Estimated by a model fitted to DFT

Formula & Functional & Remark & Work of separation [J/m²] \\
\hline
Ni (111) (Fm$\bar{3}$m) on a Nb$_5$Si$_3$ (101) (I4/mcm) substrate & ML-estimated r2SCAN+rVV10 & - & 4.08 \\
Ba$_2$HfS$_4$ (001) (I4/mmm) on a BP (110) (F$\bar{4}$3m) substrate & ML-estimated r2SCAN+rVV10 & - & 0.51 \\
CrB$_4$ (101) (Pnnm) on a ScSe (100) (Fm$\bar{3}$m) substrate & ML-estimated r2SCAN+rVV10 & - & 2.01 \\
NbSb$_2$ (10$\bar{1}$) (C2/m) on a MoTe$_2$ (0001) (P6$_3$/mmc) substrate & ML-estimated r2SCAN+rVV10 & this method failed a lab check: work of separation & 0.35 \\
GeS$_2$ (001) (P2$_1$/c) on a CaIn$_2$P$_2$ (0001) (P6$_3$/mmc) substrate & ML-estimated r2SCAN+rVV10 & - & 0.54 \\
Ir (110) (Fm$\bar{3}$m) on an YPt$_2$ (100) (Fd$\bar{3}$m) substrate & ML-estimated r2SCAN+rVV10 & - & 4.54 \\
MgB$_2$ (10$\bar{1}$1) (P6/mmm) on a Co (100) (Fm$\bar{3}$m) substrate & ML-estimated r2SCAN+rVV10 & - & 3.63 \\
Gd$_2$BiO$_2$ (101) (I4/mmm) on a CuAu (001) (P4/mmm) substrate & ML-estimated r2SCAN+rVV10 & - & 1.62 \\
LaSb (100) (Fm$\bar{3}$m) on a LaRu$_2$ (111) (Fd$\bar{3}$m) substrate & ML-estimated r2SCAN+rVV10 & - & 1.49 \\
I4/mcm Ni2B(101) on Pnnm NiSb2(010) & ML-estimated r2SCAN+rVV10 & - & 2.47 \\
MgAl$_2$C$_2$ (0001) (P$\bar{3}$m1) on a Li$_2$O (111) (Fm$\bar{3}$m) substrate & ML-estimated r2SCAN+rVV10 & - & 1.82 \\
Pm-3m FeNi3(110) on Pm-3m Ni3Ge(111) & ML-estimated r2SCAN+rVV10 & - & 3.68 \\
TaGe$_2$ (10$\bar{1}$0) (P6$_2$22) on a BaTiO$_3$ (010) (Amm2) substrate & ML-estimated r2SCAN+rVV10 & this method failed a lab check: work of separation & 1.84 \\
TiRu (110) (Pm$\bar{3}$m) on a W (110) (Im$\bar{3}$m) substrate & ML-estimated r2SCAN+rVV10 & - & 6.46 \\
Rh(111) on BaO(110) (rock salt structure) & ML-estimated r2SCAN+rVV10 & this method failed a lab check: a work of adhesion's change between two substrates & 1.52 \\
Pbam Ru5Si3(100) on Fm-3m Pt(111) & ML-estimated r2SCAN+rVV10 & - & 4.34 \\